FeCo2Be (Fm-3m) by ML-DFT-r2SCAN → plasma frequency 5.97 eV
B3CLa20O16 (No. 81) by ML-DFT-r2SCAN → plasma frequency 3.01 eV
SrHg3N4 (P63/mmc) by ML-DFT-r2SCAN → plasma frequency 3.06 eV
Ir5RhTi6 (No. 12) by ML-DFT-r2SCAN → plasma frequency 3.24 eV
Ca4Ti2VO9 (Pm) by ML-DFT-r2SCAN → plasma frequency 0.63 eV
PtTiZr (No. 74) by ML-DFT-r2SCAN → plasma frequency 3.20 eV
BaIn2Sr4 (No. 166) by ML-DFT-r2SCAN → plasma frequency 1.28 eV
CoNiSc12Sn4 (No. 187) by ML-DFT-r2SCAN → plasma frequency 1.80 eV
Ti2Zn3Si3Ni6Pt6 (P4/mmm) by ML-DFT-r2SCAN → plasma frequency 2.78 eV
CaNiAs (P-6m2) by ML-DFT-r2SCAN → plasma frequency 4.75 eV
AuPt (No. 166) by an ML model of the bands' velocities (r2SCAN, with PBEsol's spin-orbit correction) → plasma energy in r2SCAN 6.59 eV
MnNb2Ti (No. 71) by ML-DFT-r2SCAN → plasma frequency 5.30 eV
CFeHoMnSi (No. 12) by ML-DFT-r2SCAN → plasma frequency 1.72 eV
Ti5KSi2 (I4/mcm) by ML-DFT-r2SCAN → plasma frequency 1.81 eV
AlInSr (No. 62) by ML-DFT-r2SCAN → plasma frequency 2.46 eV
Sc4C2As (Cmcm) by ML-DFT-r2SCAN → plasma frequency 1.46 eV